Estimates for ideal, clean interfaces

## orthorhombic ZnSb(010)/orthorhombic MgB7(010)
surrogate r2SCAN+rVV10 results
work of separation: 2.3 J/m²